Q: What does ML-r2SCAN+rVV10 give for a film of cubic Cu3Au(100) on sillenite Bi12SiO20(110) (remark: this method failed a lab check)?
A: The work of separation is 1.26 J/m².

Task: estimate the ML-r2SCAN+U result for SrLaCrSe2O2 (P-1).
Answer: hole mass 1.32 m_e

Q: What does ML-r2SCAN+rVV10 give for amorphous 68.4TeO2–31.6Ta2O5 (mol%) (remark: a learned potential made the glass)?
A: The density is 6.46 g/cm³.

Task: estimate the ML-r2SCAN meta-GGA result for amorphous 80GeO2–20SiO2 (mol%) (remark: a learned potential made the glass).
Answer: static dielectric constant 5.19

Q: What does ML-r2SCAN meta-GGA give for Ca4NiSn8 (Pmm2)?
A: The formation energy is -0.44 eV/atom.

Task: estimate the ML-r2SCAN meta-GGA result for a (001)-oriented surface of Fe2CoNi2Pt (Amm2).
Answer: surface energy 2.24 J/m2

Q: What does ML-r2SCAN meta-GGA give for Sr2AgCuO4 (I-42m)?
A: The plasma frequency is 2.27 eV.

Task: estimate the ML-r2SCAN meta-GGA result for a (101)-oriented surface of TiNbPdAl (P4mm).
Answer: surface energy 2.10 J/m2